Estimates, from a fitted model

ML-estimated phonon thermal conductivity [W/(m K)]
MgSnAs2 is 9
hexagonal SrKSb [P63mc] is 1.1
CuIn0.72Al0.28Te2 is 3.7
MgTa2S6 is 3.3
LaSn2Pt is 2.0
Na0.985FeAs0.96P0.04 is 4.0
CdEu2Sb2 is 0.55
Ce0.728Nd0.182Fe4Sb11.97 is 1.3
Cd2YbP2 is 3.4
EuZnTl2 is 1.5
CaPd0.4137Ni1.5563P2 is 5.3
Ba2Sr0.1Ca0.9P2 is 1.1
AgRhSe2 [I-42d] is 1.5
FeTlTi is 5.2
CdGeN2 is 24
Pt(SbS2)2 is 2.6
CuGa0.41Al0.59Te2 is 6.0
FeRhN6 is 18
tetragonal BiCoSeO [P4/nmm] is 2.4
Sc4GeSe3 is 9
Be2SrAs2 is 11
NiSn3 is 2.0
Rh5PAl2 is 3.3
MnAs2S is 3.8